Machine-learning estimates, not calculations

ML-predicted r2SCAN+rVV10 run on ScSe(100) (Fm-3m)/SrPd2(110) (Fd-3m) junction finished: work of separation per unit area = 1.76 J/m^2
ML-predicted r2SCAN+rVV10 run on FeCo(110) (Pm-3m)/HfN(100) (Fm-3m) junction finished: work of separation per unit area = 3.1 J/m^2
ML-predicted r2SCAN+rVV10 run on CdF2(111) (Fm-3m)/Mg4Nb2O9(0001) (P-3c1) junction finished: work of separation per unit area = 0.98 J/m^2
ML-predicted r2SCAN+rVV10 run on F-43m YPtSb(100) on P42/m PdS(001) finished: work of separation per unit area = 2.03 J/m^2
ML-predicted r2SCAN+rVV10 run on PtS2(0001) (P-3m1)/V2O5(001) (P21/m) junction finished: work of separation per unit area = 0.26 J/m^2
ML-predicted r2SCAN+rVV10 run on I4/mmm NbGa3(001) on P63/mmc Sr(0001) finished: work of separation per unit area = 1.9 J/m^2
ML-predicted r2SCAN+rVV10 run on InGaAs2(001) (P-4m2) [zincblende (100)]/MgAl2O4(100) (Fd-3m) junction finished: work of separation per unit area = 1.32 J/m^2
ML-predicted r2SCAN+rVV10 run on I-42m Zr3GeO8(101) on C2/m As2Te3(100) finished: work of separation per unit area = 0.32 J/m^2
ML-predicted r2SCAN+rVV10 run on Pnma SrZrO3(001) on Fm-3m RbF(100) finished: work of separation per unit area = 0.67 J/m^2
ML-predicted r2SCAN+rVV10 run on I4/mmm NbGa3(101) on P21/c MoO2(10-1) finished: work of separation per unit area = 2.47 J/m^2
ML-predicted r2SCAN+rVV10 run on ScB2(10-11) (P6/mmm)/Cu2SnTe3(010) (Imm2) junction finished: work of separation per unit area = 1.55 J/m^2
ML-predicted r2SCAN+rVV10 run on W2C(101) (Pbcn)/YB4(100) (P4/mbm) junction finished: work of separation per unit area = 3.99 J/m^2
ML-predicted r2SCAN+rVV10 run on I-42d MgSiAs2(110) on Cmcm Ca3VN3(001) finished: work of separation per unit area = 1.61 J/m^2
ML-predicted r2SCAN+rVV10 run on Fd-3m TiW(110) [bcc (110)] on Fm-3m Pb(111) finished: work of separation per unit area = 2.25 J/m^2
ML-predicted r2SCAN+rVV10 run on In(001) (I4/mmm)/InGaSb2(001) (P-4m2) [zincblende (100)] junction (remark: this method failed a lab check: work of separation) finished: work of separation per unit area = 0.79 J/m^2
ML-predicted r2SCAN+rVV10 run on P21/m Nb2Se3(10-1) on Fm-3m Th(100) finished: work of separation per unit area = 1.81 J/m^2
ML-predicted r2SCAN+rVV10 run on Ta6S(001) (C2/c)/LiNbO2(0001) (P63/mmc) junction (remark: this method failed a lab check: work of separation) finished: work of separation per unit area = 1.46 J/m^2
ML-predicted r2SCAN+rVV10 run on CoGa(111) (Pm-3m)/Ag2F(01-11) (P-3m1) junction finished: work of separation per unit area = 2.1 J/m^2
ML-predicted r2SCAN+rVV10 run on W2C(101) (Pbcn)/BaH2(001) (Pnma) junction (remark: this method failed a lab check: work of separation) finished: work of separation per unit area = 2.18 J/m^2
ML-predicted r2SCAN+rVV10 run on YZn(100) (Pm-3m)/FePt(101) (P4/mmm) junction finished: work of separation per unit area = 3.48 J/m^2
ML-predicted r2SCAN+rVV10 run on Hf3Te2(001) (I4/mmm)/KLaO2(0001) (R-3m) junction (remark: this method failed a lab check: work of separation) finished: work of separation per unit area = 0.22 J/m^2
ML-predicted r2SCAN+rVV10 run on PtIn2(110) (Fm-3m)/HoTl(110) (Pm-3m) junction finished: work of separation per unit area = 2.07 J/m^2
ML-predicted r2SCAN+rVV10 run on K2Se3(110) (Cmc21)/Sr3GaN3(0001) (P63/m) junction finished: work of separation per unit area = 0.7 J/m^2
ML-predicted r2SCAN+rVV10 run on Pt(111) (Fm-3m)/CaAg(010) (Cmcm) junction finished: work of separation per unit area = 3.07 J/m^2